{"formula": "AgPuRbF8", "sg": "P4mm", "xc": "ML-PBEsol+U", "remark": "without LO-TO splitting", "top optical phonon [cm-1]": 569}
{"formula": "Ba8Sb10O27", "sg": "R-3", "xc": "ML-r2SCAN", "remark": "without LO-TO splitting", "top optical phonon [cm-1]": 721}
{"formula": "Y4ScTl4B7O24", "sg": "P3m1", "xc": "ML-r2SCANh", "remark": "without LO-TO splitting", "top optical phonon [cm-1]": 1263}
{"formula": "ScFeLi2Si4O12", "sg": "C2", "xc": "ML-r2SCAN+U", "remark": "without LO-TO splitting", "top optical phonon [cm-1]": 1091}
{"formula": "Sr5SnS6", "sg": "C2/m", "xc": "ML-r2SCAN", "remark": "without LO-TO splitting", "top optical phonon [cm-1]": 236}
{"formula": "SnCuYS3", "sg": "P21/m", "xc": "ML-r2SCAN", "remark": "without LO-TO splitting", "top optical phonon [cm-1]": 294}
{"formula": "C15H20BrNO3", "sg": "P21", "xc": "ML-r2SCAN", "remark": "without LO-TO splitting", "top optical phonon [cm-1]": 3206}
{"formula": "Cs2Ca2NpS6", "sg": "C2/m", "xc": "ML-r2SCAN+rVV10", "remark": "without LO-TO splitting", "top optical phonon [cm-1]": 337}
{"formula": "W2Ni2ZrHfN8", "sg": "P21", "xc": "ML-r2SCAN", "remark": "without LO-TO splitting", "top optical phonon [cm-1]": 929}
{"formula": "Ba2CeO4", "sg": "P42/ncm", "xc": "ML-r2SCAN", "remark": "without LO-TO splitting", "top optical phonon [cm-1]": 623}
{"formula": "HfMn2PdO6", "sg": "P21/c", "xc": "ML-r2SCAN+U", "remark": "without LO-TO splitting", "top optical phonon [cm-1]": 704}
{"formula": "Ba2(AsO4)F", "sg": "P-1", "xc": "ML-r2SCAN+rVV10", "remark": "without LO-TO splitting", "top optical phonon [cm-1]": 832}